Estimates, from a fitted model

Columns: ML-estimated Debye temperature [kelvin]; ML-estimated thermal conductivity [W/(m K)]; ML-estimated volume per atom V₀ [Å³/atom]; ML-estimated hardness H [GPa]; ML-estimated temperature of fusion [K]
Ba$_2$SiN$_2$: 269 1.74 21 4.40 1400
PrAsSe: 278 1.93 24 3.14 1900
Sm3TlO: 237 15.5 23 3.46 1800
PrTlCu$_4$: 259 1.57 16.6 3.10 1100
AlNi$_2$PSn: 345 32.3 15.0 5.9 1200
niobium diphosphide: 601 17.0 15.6 11.4 1900
P$\bar{6}$m2 SrAl$_{0.7}$Ga$_{0.3}$Ge: 272 11.6 25 3.58 1300
CaNb$_3$Ir$_2$: 306 19.3 18.2 6.7 2100
I4/mmm Al$_{67}$Cu$_{24.49}$W$_{8.51}$: 452 29.2 15.0 6.7 1300
RbGaGe: 234 3.81 30 2.85 920
YGa$_3$Pd$_2$: 327 23.5 17.2 5.6 1500
YbMn$_4$Ag: 279 2.81 16.9 3.86 1300
CeIn$_2$Ir$_3$: 242 12.6 19.0 6.6 1900
Sc$_5$Si$_{1.2}$Sn$_{1.8}$: 388 2.47 21 6.7 2100
Li$_2$InCd: 246 67 18.8 1.40 840
Ba0.53Sr0.47Pb3: 128 10.8 32 0.92 980
CuLuTeO: 219 1.98 17.9 4.19 1700
Ba$_{12}$Cr$_2$FeSe$_{10}$S$_6$: 207 0.92 30 2.28 1600
Fm$\bar{3}$m Co$_{0.224}$Ni$_{0.776}$: 459 129 10.9 1.23 1700
TbCd$_3$Ru$_4$O$_{12}$: 431 2.83 11.6 11.1 1600
Y$_3$Ru$_2$Be$_3$: 330 14.1 17.3 6.1 1500
I4/mcm Ag5Sn2Si: 207 32.9 18.8 2.56 820
Mg$_{1.85}$Cd$_{0.15}$Ge: 427 2.99 22 4.59 1200
TiNi6Ge6: 416 9.9 13.2 7.4 1300
LuS6Ge6: 292 1.06 21 2.28 1000
dichromium carbide: 662 10.1 9.6 15.3 1900
P$\bar{3}$m1 ZrAu$_2$P$_2$: 240 13.4 17.9 3.78 1400
CoAlVSi: 535 8.8 12.6 8.0 1600
ErGa$_2$Al$_2$: 298 28.9 18.8 3.31 1200
Y$_2$Ru$_2$Se$_7$: 251 1.83 21 4.18 1500
Sb$_{0.9}$N$_{0.1}$: 203 3.16 28 1.20 730
CaIr2As2: 216 6.7 18.9 6.0 1600